AgBSe<sub>2</sub> (I-42d)
functional: ML-DFT (r2SCAN)
average phonon frequency: 230 cm-1

NaTiZnIn<sub>2</sub> (P4/nmm)
functional: ML-DFT (r2SCAN)
rms Fermi velocity ⟨v_F²⟩^(1/2): 4.46 ×10⁵ m/s

Rb3PuNb2O8 (No. 164)
functional: ML-DFT (r2SCAN)
density ρ: 4.96 g/cm3

PbPO2Cl (Cmcm)
functional: ML-GW (G0W0 from r2SCAN)
predicted minimum direct band gap: 4.79 eV